Output of a DFT surrogate for known or invented materials:

We ran ML-DFT-HSE06 on an antimony antisite on the aluminum site (SbAl) in Ca3AlSb3 (Cmce, No. 64) (remark: further charges may be stable) and found that its transition level above valence band (+1/0) is 0.4 eV.